Estimated by a model fitted to DFT

## CuBr(110) (F-43m) covered by MgMoN2(10-12) (P63/mmc)
ML-predicted r2SCAN+rVV10 results
work of separation: 0.8 J/m²

## CdO(100) (Fm-3m) covered by Na(110) (Im-3m)
ML-predicted r2SCAN+rVV10 results
remark: this method failed a lab check: work of separation
work of separation: 1 J/m²

## Ag2BaSnS4(010) (I222) covered by Zr5Si3(0001) (P63/mcm)
ML-predicted r2SCAN+rVV10 results
remark: this method failed a lab check: work of separation
work of separation: 2.4 J/m²

## ZnSb(010) (Pbca) covered by Co2MnGa(100) (Fm-3m)
ML-predicted r2SCAN+rVV10 results
remark: this method failed a lab check: work of separation
work of separation: 2.5 J/m²

## SrHg(100) (Pm-3m) covered by PdHg(111) (P4/mmm)
ML-predicted r2SCAN+rVV10 results
work of separation: 2.4 J/m²

## Cs2PbCl6(100) (Fm-3m) covered by CoPt(001) (P4/mmm)
ML-predicted r2SCAN+rVV10 results
remark: this method failed a lab check: work of separation
work of separation: 0.6 J/m²

## TaMoN(001) (P4/nmm) covered by FeAl6(100) (Cmcm)
ML-predicted r2SCAN+rVV10 results
work of separation: 1.7 J/m²

## P63/mmc Zr2InN(0001) on P4/nmm BiOI(001)
ML-predicted r2SCAN+rVV10 results
remark: this method failed a lab check: work of separation
work of separation: 0.9 J/m²

## NbN(10-10) (P-6m2) covered by Hf2Si(211) (I4/mcm)
ML-predicted r2SCAN+rVV10 results
work of separation: 3.5 J/m²

## R32 Ni3Se2(10-11) on Pnma Nb2C(201)
ML-predicted r2SCAN+rVV10 results
work of separation: 2.9 J/m²

## Mg2Sn(111) (Fm-3m) covered by Bi2Te2S(0001) (R-3m)
ML-predicted r2SCAN+rVV10 results
work of separation: 0.5 J/m²

## AgInS2(101) (I-42d) covered by Sn(101) (I41/amd)
ML-predicted r2SCAN+rVV10 results
remark: this method failed a lab check: work of separation
work of separation: 0.7 J/m²

## MnS(100) (Fm-3m) covered by PtS(101) (P42/mmc)
ML-predicted r2SCAN+rVV10 results
work of separation: 1.1 J/m²

## Ni3C(01-12) (R-3c) covered by Mo5Si3(110) (I4/mcm)
ML-predicted r2SCAN+rVV10 results
work of separation: 4.8 J/m²

## I4/mmm In(101) on C2/m Ga4GeO8(20-1)
ML-predicted r2SCAN+rVV10 results
remark: this method failed a lab check: work of separation
work of separation: 0.6 J/m²

## Pm-3m Cu3Au(100) on P63/mmc Ru(10-10)
ML-predicted r2SCAN+rVV10 results
work of separation: 4.1 J/m²